Task: estimate the ML-r2SCAN shifted to the HSE06 gap result for Zn₄MnS₅ (zinc manganese sulfide) (Cm, monoclinic).
Answer: ideal PCE at 0.5 μm absorber thickness (direct transitions only) 1 %

Task: estimate the ML-r2SCAN shifted to the HSE06 gap + SOC result for AgBiOS (P4/nmm, tetragonal).
Answer: ideal PCE at 0.5 μm absorber thickness (direct transitions only) 25 %

Task: estimate the ML-r2SCAN+rVV10 shifted to the HSE06 gap result for Cs₂NaScBi₂ intermetallic (Ibam, orthorhombic).
Answer: ideal PCE at 0.5 μm absorber thickness (direct transitions only) 23 %

Q: What does ML-r2SCAN+U shifted to the HSE06 gap give for Mn₂TiO₄ (manganese titanium oxide) (Cm, monoclinic)?
A: The ideal PCE at 0.5 μm absorber thickness (direct transitions only) is 8 %.

Task: estimate the ML-r2SCAN shifted to the HSE06 gap result for SrB2S4 (Fddd).
Answer: ideal PCE at 0.5 μm absorber thickness (direct transitions only) 0 %

Task: estimate the ML-r2SCAN+rVV10 shifted to the HSE06 gap result for CsInThBr₆ (cesium indium thorium bromide) (Pccn, orthorhombic).
Answer: ideal PCE at 0.5 μm absorber thickness (direct transitions only) 0 %

Q: What does ML-r2SCAN shifted to the HSE06 gap give for Ba₃NaSbS₃O₈ (Pnma, orthorhombic)?
A: The ideal PCE at 0.5 μm absorber thickness (direct transitions only) is 0 %.

Q: What does ML-r2SCAN shifted to the HSE06 gap give for Cs₂TeBrClF₄ (C2/c, monoclinic)?
A: The ideal PCE at 0.5 μm absorber thickness (direct transitions only) is 0 %.

Q: What does ML-r2SCAN shifted to the HSE06 gap give for CsPaN₂ (cesium protactinium nitride) (R-3m, rhombohedral)?
A: The ideal PCE at 0.5 μm absorber thickness (direct transitions only) is 4 %.

Q: What does ML-r2SCAN+rVV10 shifted to the HSE06 gap give for C₁₉H₁₁NO₂ (Pc, monoclinic)?
A: The ideal PCE at 0.5 μm absorber thickness (direct transitions only) is 12 %.

Q: What does ML-r2SCAN+U+rVV10 shifted to the HSE06 gap give for LaCl₃ (lanthanum chloride) (P312, trigonal)?
A: The ideal PCE at 0.5 μm absorber thickness (direct transitions only) is 0 %.

Task: estimate the ML-r2SCAN+U shifted to the HSE06 gap result for SPdF₆ (R-3, rhombohedral).
Answer: ideal PCE at 0.5 μm absorber thickness (direct transitions only) 4 %